Estimates for ideal, clean interfaces

compound; method; remark; result
P4/mmm TiAlN2(001) [rock salt (100)] on P42/mnm Ti2N(110); estimated r²SCAN+rVV10; -; interface separation energy 3.65 J/m²
Cc Cu2SiS3(010) on Cmcm SnSe(111); estimated r²SCAN+rVV10; -; interface separation energy 0.39 J/m²
trigonal TiS2 (0001) deposited on rocksaline MgMoN2 (0001); estimated r²SCAN+rVV10; -; interface separation energy 2.03 J/m²
Zn(0001) on C(0001) (graphite structure); estimated r²SCAN+rVV10; this method failed its lab check; work of interfacial separation per unit area 0.31 J/m²